Estimates, from a fitted model

Datasheet — the ytterbium scandium silicide Yb15Sc2Si13
ML-estimated bulk modulus ........ 72 GPa